Estimated by a model fitted to DFT

When the F_i defect as a nearest neighbour of Hf occupying one Ga site in wurtzite GaN is calculated with ML-HSE06, the binding energy of the +1 complex is 0.58 eV.
When a Na atom occupying a Ga site next to Te substituting for O in β-Ga2O3 is calculated with ML-predicted HSE06, the association energy for Na_Ga(0) + Te_O(+2) → Na_Ga–Te_O(+2) is 3.86 eV.
We ran ML-HSE06 on Re on Al's site next to interstitial H in alpha-Al2O3 in R-3c and found that its binding energy (positive if they attract) (Re_Al(+1) + H_i(+1) → Re_Al–H_i(+2)) is -0.25 eV.